Surrogate-model predictions

Formula, Case, Functional, Result
4H-SiC, interstitial Fe next to interstitial Mn, ML-HSE06, binding energy (positive if they attract) (between neutral defects) 0.82 eV
monoclinic HfO2, Ba substituting for Hf with an interstitial N atom as its nearest neighbour, ML-HSE06, neutral-state association energy 3.23 eV